Properties predicted by machine learning for known or invented materials

At the ML-r²SCAN level, Sr2NbN3 in C2/c shows a 66 component of the elastic stiffness tensor in Voigt notation of 36.8 GPa. According to ML-r²SCAN, Cu$_{2}$Fe$_{10}$Zn$_{3}$Ti$_{3}$Zr$_{10}$ in P4/mmm has a 66 component of the elastic stiffness tensor in Voigt notation of 46.4 GPa. According to ML-r²SCAN, Mn2SiBi2As2Pt7 in Cm has a 66 component of the elastic stiffness tensor in Voigt notation of 42.5 GPa. At the ML-r²SCAN level, Al$_{7}$Ba$_{2}$Ge in P4mm shows a 66 component of the elastic stiffness tensor in Voigt notation of 40.0 GPa. According to ML-r2SCAN+U, Y2NiRuO6 in P21/c has a 66 component of the elastic stiffness tensor in Voigt notation of 85.5 GPa. At the ML-r²SCAN level, Fe$_{8}$Al$_{4}$Hf$_{7}$Y in I4cm shows a 66 component of the elastic stiffness tensor in Voigt notation of 77.7 GPa. According to ML-r²SCAN, PtCu$_{2}$Mo in Ama2 has a 66 component of the elastic stiffness tensor in Voigt notation of 77.6 GPa. At the ML-r²SCAN level, ZnMn$_{2}$RuPu$_{2}$Y$_{3}$ in Amm2 shows a 66 component of the elastic stiffness tensor in Voigt notation of 34.3 GPa. At the ML-r²SCAN level, Rh$_{6}$ZnMg$_{5}$ in Immm shows a 66 component of the elastic stiffness tensor in Voigt notation of 78.2 GPa. According to ML-r2SCAN+rVV10 and r2SCAN, neodymium sesquitelluride in Imm2 has a 66 component of the elastic stiffness tensor in Voigt notation of 27.1 GPa. According to ML-r²SCAN, La8Ag2In in C2/m has a 66 component of the elastic stiffness tensor in Voigt notation of 17.3 GPa. According to ML-r²SCAN, La3Co5Ge5Ir2 in P-4m2 has a 66 component of the elastic stiffness tensor in Voigt notation of 61.8 GPa. According to ML-r²SCAN, Cd5Sb in Cmmm has a 66 component of the elastic stiffness tensor in Voigt notation of 9.5 GPa. According to ML-r²SCAN, Ti4Nb4Ba in I4/mmm has a 66 component of the elastic stiffness tensor in Voigt notation of 25.7 GPa. At the ML-r²SCAN level, TlLaIn2 in P4/mmm shows a 66 component of the elastic stiffness tensor in Voigt notation of 31.5 GPa. According to ML-r²SCAN, Na2Ta4O7 in C2/c has a 66 component of the elastic stiffness tensor in Voigt notation of 86.1 GPa. At the ML-r²SCAN level, Zn$_{3}$Ag$_{2}$Pd$_{2}$ in C2/m shows a 66 component of the elastic stiffness tensor in Voigt notation of 53.0 GPa. According to ML-r²SCAN, PdTi$_{2}$N in Cmcm has a 66 component of the elastic stiffness tensor in Voigt notation of 70.4 GPa. According to ML-r2SCAN+rVV10, C$_{3}$H$_{5}$CdAsO$_{2}$S in P2$_{1}$2$_{1}$2$_{1}$ has a 66 component of the elastic stiffness tensor in Voigt notation of 13.9 GPa. According to ML-r2SCAN+rVV10, CaMn3Te4 in P-4m2 has a 66 component of the elastic stiffness tensor in Voigt notation of 4.7 GPa. At the ML-r²SCAN level, ordered CaGa$_{1.5}$Al$_{2.5}$ in Ibam shows a 66 component of the elastic stiffness tensor in Voigt notation of 32.5 GPa. At the ML-r²SCAN level, FeLa$_{3}$Ge in P$\bar{4}$2$_{1}$m shows a 66 component of the elastic stiffness tensor in Voigt notation of 24.5 GPa. At the ML-r2SCAN+rVV10 level, LiSrN in Pnma shows a 66 component of the elastic stiffness tensor in Voigt notation of 32.0 GPa. According to ML-r²SCAN, ZrY$_{2}$O$_{5}$ in Cmcm has a 66 component of the elastic stiffness tensor in Voigt notation of 35.9 GPa. According to ML-r²SCAN, CoAs$_{2}$S$_{4}$ in C2/m has a 66 component of the elastic stiffness tensor in Voigt notation of 26.6 GPa. According to ML-r²SCAN, Ca$_{3}$Ge$_{3}$Si$_{2}$ in Cmcm has a 66 component of the elastic stiffness tensor in Voigt notation of 31.7 GPa. According to ML-r2SCAN+rVV10, Sn$_{3}$S$_{4}$ in C2/m has a 66 component of the elastic stiffness tensor in Voigt notation of 22.3 GPa. At the ML-r²SCAN level, AlMnGe$_{2}$As$_{4}$ in Fmm2 shows a 66 component of the elastic stiffness tensor in Voigt notation of 28.5 GPa. At the ML-r²SCAN level, Ag$_{2}$Sr$_{2}$Ba$_{3}$ in C2/m shows a 66 component of the elastic stiffness tensor in Voigt notation of 7.6 GPa. At the ML-r²SCAN level, Tb2Bi3AsRu4 in C2 shows a 66 component of the elastic stiffness tensor in Voigt notation of 44.2 GPa. According to ML-r²SCAN, Ga$_{2}$NbHf$_{3}$ in Cmmm has a 66 component of the elastic stiffness tensor in Voigt notation of 42.3 GPa. At the ML-r²SCAN level, SnVLa in P4/nmm shows a 66 component of the elastic stiffness tensor in Voigt notation of 50.1 GPa.